Calculated results with some random noise added

HfZrO4 [Pc], C on O's site next to N on O's site, an ordered alloy by approximate hybrid DFT (HSE06) (remark: a level of C_O–N_O may be missing) → donor level (0/+) above Ev 3.55 eV
hexagonal BN, pair made of B-site Mg and B-site Mg by approximate hybrid DFT (HSE06) (remark: Mg_B–Mg_B can rearrange into a lower defect) → binding energy ((Mg_B–Mg_B) (q = 0) from Mg_B (q = 0) + Mg_B (q = 0), energy cost of separating the pair) 2.97 eV
wurtzite GaN [P63mc], pair made of a F interstitial and Ga-site Sn by approximate hybrid DFT (HSE06) (remark: F_i can rearrange into a lower defect) → binding energy (neutral defects, energy cost of separating the pair) 3.45 eV
B1 MgO, pair made of Mg-site Sc and Mg-site Sc by approximate hybrid DFT (HSE06) → donor level (0/+) above Ev 6.27 eV
zinc-blende GaAs [F-43m], pair made of a H interstitial and Ga-site Zn by approximate hybrid DFT (HSE06) → binding energy ((Zn_Ga–H_i) (q = 0) from Zn_Ga (q = -1) + H_i (q = +1), energy cost of separating the pair) 1.07 eV
zinc-blende InP, pair made of antisite P on the In sublattice and In-site Mg by approximate hybrid DFT (HSE06) → donor level (0/+) above Ev 1.42 eV
α-quartz SiO2, pair made of a missing O atom and Si-site As by approximate hybrid DFT (HSE06) (remark: the host may rearrange around As_Si–v_O(+2); As_Si–v_O(+2) may not be converged; the host may rearrange around As_Si–v_O(+1)) → double donor level (+/2+) above Ev 0.72 eV
sapphire (Al2O3), pair made of Al-site Zr and O-site C by approximate hybrid DFT (HSE06) (remark: C_O–Zr_Al(+4) may not be converged; the host may rearrange around C_O–Zr_Al(+4)) → binding energy ((C_O–Zr_Al) (q = +4) from C_O (q = +3) + Zr_Al (q = +1), energy cost of separating the pair) -1.32 eV
zinc-blende CdTe, O diffusing interstitially, neutral by approximate DFT (r2SCAN) → migration energy (Em) for three-dimensional transport 0.76 eV
garnet Y3Al5O12, Zr diffusing interstitially, +2 charge state by approximate hybrid DFT (HSE06) (remark: At the highest saddle the closed shell isn't the lowest electronic state; If the spin changes on the way, to 2 unpaired electrons, the barrier in r2SCAN could be as low as 1.94 eV; If the spin changes on the way, to 2 unpaired electrons, the barrier in HSE06 could be as low as 2.12 eV) → migration energy (Em) for three-dimensional transport 2.36 eV
monoclinic HfO2 [P21/c], F on O's site next to a vacancy of O by approximate hybrid DFT (HSE06) → acceptor level (-/0) above Ev 5.54 eV
tetragonal SrTiO3 [I4/mcm], pair made of Sr-site La and O-site F by approximate hybrid DFT (HSE06) (remark: sensitive to the host's soft mode; the perfect host can distort, which the reference lacks) → binding energy (neutral defects, energy cost of separating the pair) -0.62 eV
bixbyite In2O3 [Ia-3], Ga on In's site next to a vacancy of In by approximate hybrid DFT (HSE06) (remark: Ga_In–v_In(+2) can rearrange into a lower defect; the host may rearrange around Ga_In–v_In(+2); the host may rearrange around Ga_In–v_In(+1)) → double donor level (+/2+) above Ev 0.58 eV
rock-salt TiC, diffusion of the W_Ti-v_Ti complex by approximate DFT (r2SCAN) (remark: The C atoms round a vacancy of Ti can bond to each other in many ways, of which a search meets only some) → migration energy (Em) for three-dimensional transport 6.79 eV
cubic CaF2 [Fm-3m], pair made of Ca-site Y and Ca-site Na by approximate hybrid DFT (HSE06) (remark: the host may rearrange around Na_Ca–Y_Ca(-2)) → transition level (2-/0) above Ev 9.15 eV
ZrO2 [P21/c], Pt migration by the interstitial mechanism, monoclinic, charge 0 by approximate DFT (r2SCAN) (remark: The lowest form's or the saddle's largest moves, in the smaller cell and then in HSE06, add up to over 0.8 Å, so HSE06's value is less sure) → migration barrier in the (1 0 0) plane 2.55 eV